Estimates, from a fitted model

compound | ML-estimated band gap [electron-volts]
RbTe2Yb 1.65
CdAgP 0.51
EuO8RbS2 2.89
NaCs2PF6 6.90
Fe0.74Pd0.26O 1.10
PdSe0.6566Te0.0134S0.3I0.03 [Pnma, no. 62] 0.63
BiLiP2Se6 1.32
In1.9Er0.1FeSe4 1.11
Ni2Cu2Ba3S2O5 1.03
Ba0.9Pb0.1ZrO3 4.46
Li0.62Ag0.38GaSe2 2.42
Ge2Sb2Hg4Se [R-3m] 0.41
Sn3CoLi2Se8 1.03
Ba2As1.29Bi0.71Se5 1.23
Zr2Tb2SO10 5.21
LuMnAlTe4 1.28